Crystal  Space group  Method  Result
Ca2ZrRh2  I4/mmm  ML-DFT-r2SCAN  lowest free-carrier plasma energy 2.80 eV
CaTcO₄Br  C2/m, no. 12  ML-DFT-r2SCAN  Young modulus 25.1 GPa
CaRuNbO₆  P3, no. 143  ML-r²SCAN shifted to the HSE06 gap  refractive-index anisotropy at 589 nm 0.32
TiRh6Cu5  C2/m  ML-DFT-r2SCAN  smallest eigenvalue of the unscreened plasma frequency tensor 3.43 eV